Values estimated by a neural network for materials that may not exist (not simulated directly).

FeNi3 (100)/SrCaSi (001) / ML-r2SCAN+rVV10 with HSE06 band edges (remark: this method failed a lab check) / electron injection barrier: 0.42 eV